These calculated values have been blurred a little, so none is exact.

The value we adopt for the approximate r2SCAN metastable transition level above valence band (+2/+1) of the (v(N) + Al(Si)) complex in sinoite (N2OSi2) (remark: Al_Si–v_N(+2) can rearrange into a lower defect; Al_Si–v_N can rearrange into a lower defect) is 0.8 eV.
Method: approximate HSE06; property: metastable transition level above valence band (+3/+2); structure: the (F(O) + Cl(O)) complex in monoclinic O2Zr; value: 0.8 eV.
Using approximate r2SCAN, we find that the metastable transition level above valence band (+3/+2) for N on O's site next to interstitial H in HfSiO4 (I41/amd) is -0.74 eV.
In approximate HSE06, the metastable transition level above valence band (-1/-2) associated with the (H(i) + v(O)) complex in wurtzite BeO (#186) is 8.6 eV.
Within the approximate HSE06 approximation, the metastable transition level above valence band (+2/+1) for As on C's site next to As on C's site in C (Fd-3m) takes the value about 3.3 eV.
For a system consisting of C on Si's site next to interstitial H in β-Si3N4 (P63/m), the approximate HSE06 metastable transition level above valence band (-2/-3) is 4.00 eV.
Question: For the (v(O) + v(O)) complex in wurtzite OZn (#186), what is the metastable transition level above valence band (+2/+1) in approximate HSE06? Answer: 1.98 eV.
The entry for the (N(O) + In(Sn)) complex in rutile O2Sn records the approximate HSE06 metastable transition level above valence band (0/-1) as 1.14 eV.
Turning to the (Si(i) + Sn(Si)) complex in diamond cubic Si, the approximate r2SCAN metastable transition level above valence band (+1/0) amounts to 0.27 eV.
For reference, the approximate r2SCAN metastable transition level above valence band (+1/0) for the (H(i) + N(C)) complex in 4H-CSi is -0.17 eV.
Approximate HSE06 | O on N's site next to interstitial N in wurtzite AlN (P63mc) (remark: O_N–N_i(-2) has rearranged away from the named sites) | metastable transition level above valence band (-1/-2) | 3.00 eV
Question: For the (Ti(Al) + C(N)) complex in wurtzite AlN, what is the metastable transition level above valence band (+3/+2) in approximate r2SCAN? Answer: -1.12 eV.
Estimated metastable transition level above valence band (0/-1) for the (Ta(Hf) + Si(Hf)) complex in ferroelectric orthorhombic HfO2 (approximate HSE06): about 4.33 eV.
The approximate r2SCAN functional places the metastable transition level above valence band (+3/+2) for the (O(N) + F(N)) complex in wurtzite GaN at about 1.76 eV.
Turning to the (N(O) + Hf(La)) complex in A-La2O3, the approximate HSE06 metastable transition level above valence band (+2/+1) amounts to about 2.5 eV.
If approximate r2SCAN is used for C on O's site in monoclinic ZrO2 (P21/c), the resulting metastable transition level above valence band (+3/+2) is 2.23 eV.
